AcAsO4 (P-1), (012) surface
functional: ML-r²SCAN
ionization potential: 7.02 eV

(01-12)-oriented BaMgO2 surface (R-3m)
functional: ML-r²SCAN
ionization potential: 3.19 eV

(001)-oriented Sr4ZnO5 surface (C2/m)
functional: ML-r²SCAN
ionization potential: 3.95 eV

(100)-oriented BaBi2Te4 surface (Pnma)
functional: ML-r²SCAN
ionization potential: 4.64 eV

(101)-oriented NaY(SeO4)2 surface (I-4)
functional: ML-r²SCAN
ionization potential: 7.05 eV

(001)-oriented CsRb2YbTe3 surface (C2/m)
functional: ML-r²SCAN
ionization potential: 3.15 eV

(100)-oriented NdYB2N4 surface (C2)
functional: ML-r²SCAN
remark: 4f levels left out
ionization potential: 3.61 eV

(20-1)-oriented Ba2NpMoO6 surface (C2/m)
functional: ML-r²SCAN+U+rVV10
ionization potential: 2.71 eV

SrAlTaO5 (C2/c), (11-1) surface
functional: ML-r²SCAN+rVV10
ionization potential: 5.88 eV

Si5O4N4 (Pmn21), (211) surface
functional: ML-r²SCAN
ionization potential: 6.40 eV

(10-11)-oriented BaHgO2 surface (R-3m)
functional: ML-r²SCAN
ionization potential: 3.96 eV

Ga2Si2O7 (C2/m), (111) surface
functional: ML-r²SCAN
ionization potential: 7.80 eV

MgCd2S3 (Cmc21), (100) surface
functional: ML-r²SCAN+rVV10
ionization potential: 6.71 eV

(001)-oriented RbRaVO4 surface (P21/m)
functional: ML-r²SCAN
ionization potential: 4.85 eV

(100)-oriented SiSb12Se16S4 surface (I212121)
functional: ML-r²SCAN+rVV10
ionization potential: 5.45 eV

(111)-oriented NaGaCrI3 surface (P21/m)
functional: ML-r²SCAN+rVV10
ionization potential: 4.69 eV